Estimated by a model fitted to DFT

Fm-3m NbN(100) on I4/mmm OsAl2(001) by ML-estimated r2SCAN+rVV10 (remark: this method failed a lab check: work of separation) => work of separation 3.78 J/m²
α-MoB-structured MoB(110) with a Na(110) overlayer by ML-estimated r2SCAN+rVV10 (remark: this method has passed no lab check, and failed one on pairs that react) => work of separation 1.53 J/m²
P-3m1 HfTe2(0001) on P-3m1 CaMg2N2(0001) by ML-estimated r2SCAN+rVV10 (remark: this method failed a lab check: work of separation) => work of separation 0.57 J/m²
TiRu(111) (Pm-3m)/PtGe₂(010) (Pnnm) by ML-estimated r2SCAN+rVV10 => work of separation 3.52 J/m²
P-6m2 MoC(10-10) on R-3m RbYS2(0001) by ML-estimated r2SCAN+rVV10 (remark: this method failed a lab check: work of separation) => work of separation 0.44 J/m²
HfTe₂(0001) (P-3m1)/NiSb(10-11) (P6₃/mmc) by ML-estimated r2SCAN+rVV10 => work of separation 0.91 J/m²
NbSe₂(0001) (P6₃/mmc)/Co₂FeAl(111) (Fm-3m) by ML-estimated r2SCAN+rVV10 => work of separation 1.85 J/m²
Pmmn Cu3Ge(100) on Pnma GeS(100) by ML-estimated r2SCAN+rVV10 (remark: this method failed a lab check: work of separation) => work of separation 0.83 J/m²